Machine-learning estimates for materials that may not exist (not simulated directly):

Gd₂NiAl₄Ta₂ (#139) by ML-r2SCAN -> elastic shear modulus 64 GPa
Ta3Te12Mo4Se (P2/m) by ML-r2SCAN+rVV10 -> elastic shear modulus 25.2 GPa